# Predictions of a model fitted to DFT for known or invented materials (not calculations)

formula & functional & remark & separation work [J m⁻²] \\
\hline
P63/mmc MgMoN2(0001) on Cmcm Ta3N5(001), fit 2 & ML-r2SCAN+rVV10 & this method failed a lab check & 3.2 \\
I4/mmm In(110) on P-3c1 Mg4Nb2O9(0001) & ML-r2SCAN+rVV10 & this method failed a lab check & 0.6 \\
cubic CaF₂(111) with an orthorhombic PtSi(101) overlayer & ML-r2SCAN+rVV10 & this method failed a lab check & 0.5 \\
P63/mmc MoSe2(0001) on F-43m InAs(110) & ML-r2SCAN+rVV10 & this method failed a lab check & 0.2 \\
InSe(0001) [P6̄m2] with an orthorhombic W₂C(010) overlayer & ML-r2SCAN+rVV10 & this method failed a lab check & 1.4 \\
tetragonal CdSiAs₂(101) with a CsCl-type TlCl(110) overlayer & ML-r2SCAN+rVV10 & this method failed a lab check & 0.4 \\
monoclinic Pt₃Si(111̄) with a CsCl-type SmRh(100) overlayer & ML-r2SCAN+rVV10 & this method failed a lab check & 4.1 \\
cubic OsSi(110) with a rutile RuO₂(100) overlayer & ML-r2SCAN+rVV10 & this method failed a lab check & 3.2 \\
cubic CuBr(110) with a tetragonal NbP(101) overlayer & ML-r2SCAN+rVV10 & this method failed a lab check & 1.5 \\
zircon-type GdVO₄(110) with an orthorhombic Cu₃Ge(100) overlayer, lattice match 2 & ML-r2SCAN+rVV10 & this method failed a lab check & 0.6 \\
orthorhombic CoGe₂(201) with a monoclinic LaTaO₄(100) overlayer & ML-r2SCAN+rVV10 & this method failed a lab check & 0.9 \\
tetragonal SnO₂(100) with a cubic Laves phase ScNi₂(100) overlayer & ML-r2SCAN+rVV10 & this method failed a lab check & 4.0 \\
monoclinic HfSe₃(001) with a cubic BeSe(110) overlayer & ML-r2SCAN+rVV10 & this method failed a lab check & 0.2 \\
zinc-blende ZnTe(100) with a rhombohedral CdCl₂(0001) overlayer & ML-r2SCAN+rVV10 & this method failed a lab check & 0.2 \\
Fm-3m Ag(111) on P3121 GaPO4(10-10), fit 2 & ML-r2SCAN+rVV10 & this method failed a lab check & 0.6 \\
cubic Si(111) with a rhombohedral RbSmSe₂(0001) overlayer, lattice match 3 & ML-r2SCAN+rVV10 & this method failed a lab check & 0.4 \\